Estimated by a model fitted to DFT

YIr2(100)/calcium pyrotantalate (100) interface; ML-r2SCAN+rVV10 (remark: this method failed a lab check: work of separation); work of separation 2.5 J/m²
Fm-3m Co2MnAl(100) on Pnma ZrPtGe(001); ML-r2SCAN+rVV10; work of separation 3.82 J/m²
Pm-3m BaMoO3(100) on P63/mmc Ru2B3(10-12); ML-r2SCAN+rVV10; work of separation 2.53 J/m²
tantalum monoboride (111) with a calcium(111) overlayer; ML-r2SCAN+rVV10 (remark: this method has passed no lab check, and failed one on pairs that react); work of separation 2.41 J/m²
AlTi4N3(0001)/iridium oxide (110) interface; ML-r2SCAN+rVV10; work of separation 5.67 J/m²
tantalum(110)/hafnium ditelluride (0001) interface; ML-r2SCAN+rVV10; work of separation 1.55 J/m²
CoAl(110) on GeO2(110) (rutile structure); ML-r2SCAN+rVV10 (remark: this method failed a lab check: a work of adhesion's change between two substrates); work of separation 1.75 J/m²
cobalt(II,III) oxide (100)/orthorhombic barium titanate (100) interface; ML-r2SCAN+rVV10; work of separation 2.36 J/m²
sodium selenide (110)/lutetium pyrosilicate (010) interface; ML-r2SCAN+rVV10; work of separation 1.19 J/m²
TmTl(111)/rubidium tetrafluoroaluminate (100) interface; ML-r2SCAN+rVV10 (remark: this method failed a lab check: work of separation); work of separation 0.94 J/m²
R-3m Pt2Te3(0001) on I4/mmm In(101); ML-r2SCAN+rVV10; work of separation 0.56 J/m²
pentatitanium trisilicide (10−10) with a CuPd(110) overlayer; ML-r2SCAN+rVV10 (remark: this method has passed no lab check, and failed one on pairs that react); work of separation 4.39 J/m²